ML estimates.

With ML-r2SCAN+U, we obtain for Ce5Ta2O12 [Pm] a shear modulus of 61 GPa.

Calculations on CaSnGe [Cmcm, No. 63] with ML-r²SCAN yield a shear modulus of 26.1 GPa.